Estimated by a model fitted to DFT

A Ni_i interstitial beside Cl at an O site in cubic Sc2O3 (Ia-3) was studied in ML-estimated HSE06, where its complex binding energy with E_F at mid-gap equals -0.03 eV. Within surrogate HSE06, Nb substituting for Ti paired with Mg occupying one Ti site at nearest-neighbour distance in rutile TiO2 (remark: shallow levels aren't counted) is found to have a +1/-1 thermodynamic level (from VBM) of 0.41 eV. Within ML-estimated HSE06, Mg on Ga's site next to P on Ga's site in wurtzite GaN (P63mc) is found to have a reaction energy gain for Mg_Ga(-1) + P_Ga(+2) → Mg_Ga–P_Ga(+1) of 1.06 eV. Within ML-estimated HSE06, Be at a site normally held by In and one Ga atom in place of a host P atom side by side in zinc-blende InP is found to have a pair binding energy at total charge -1 of 0.48 eV. Sc on Si's site next to interstitial K in α-quartz SiO2 was studied in ML-HSE06 (remark: shallow levels aren't counted), where its +1/0 charge-state transition energy above the VBM equals 0.81 eV. As on Zr's site next to W on Zr's site in monoclinic ZrO2 was studied in surrogate HSE06, where its binding energy, neutral complex from neutral partners equals 1.08 eV. The P-on-S substitution and Se on the S sublattice side by side in bulk 2H-MoS2 was studied in ML-estimated HSE06, where its pair binding energy for a Fermi level at mid-gap equals -0.04 eV. Within ML-predicted HSE06, a nearest-neighbor pair of a Cu interstitial and C at a Si site in 4H-SiC (P63mc) is found to have a binding energy associated with C_Si(0) + Cu_i(+1) → C_Si–Cu_i(+1) of 0.79 eV.